Calculated results with some random noise added

{"compound": "tetragonal SrTiO3", "space_group": "I4/mcm", "system": "Al_Ti-Na_Sr complex", "method": "approximate HSE", "remark": "sensitive to the host's soft mode; the perfect host can distort, which the reference lacks", "pairing energy for Al_Ti[-] + Na_Sr[-] -> (Al_Ti–Na_Sr)[2-] (positive if bound) [eV]": -0.04}
{"compound": "α-quartz SiO2", "space_group": "P3221", "system": "S_O-K_i complex", "method": "approximate HSE", "remark": "S_O–K_i(+2) is lower with its parts further apart; S_O(+2) may not be converged; the host may rearrange around S_O(+2)", "pairing energy for p-type limit, EF = Ev (positive if bound) [eV]": -0.63}
{"compound": "bixbyite In2O3", "system": "Al_In-Si_In complex", "method": "approximate HSE", "pairing energy for Al_In[0] + Si_In[+] -> (Al_In–Si_In)[+] (positive if bound) [eV]": 0.02}
{"compound": "zinc-blende CdTe", "space_group": "F-43m", "system": "Ga_Cd-In_Cd complex", "method": "approximate HSE", "pairing energy for Ga_Cd[+] + In_Cd[+] -> (Ga_Cd–In_Cd)[2+] (positive if bound) [eV]": -0.21}
{"compound": "InGaZnO4 (indium gallium zinc oxide)", "space_group": "P2/m", "system": "Mg_Zn-V_O complex, an ordered alloy", "method": "approximate HSE", "pairing energy for Mg_Zn[0] + V_O[0] -> (Mg_Zn–V_O)[0] (positive if bound) [eV]": -0.38}
{"compound": "zinc-blende SiGe", "space_group": "F-43m", "system": "C on Si's site next to a vacancy of Si, an ordered alloy", "method": "approximate HSE", "remark": "C_Si–v_Si(-2) can rearrange into a lower defect; C_Si–v_Si(-3) can rearrange into a lower defect; C_Si–v_Si can rearrange into a lower defect; at or just beyond a band edge in HSE06", "trap level Et − Ev (2-/3-) [eV]": 1.52}
{"compound": "baddeleyite (ZrO2)", "system": "La_Zr-V_O complex", "method": "approximate HSE", "trap level Et − Ev (+/0) [eV]": 3.71}
{"compound": "zinc-blende GaSb", "system": "Be_Ga-H_i complex", "method": "approximate HSE", "pairing energy for Be_Ga[-] + H_i[+] -> (Be_Ga–H_i)[0] (positive if bound) [eV]": 0.51}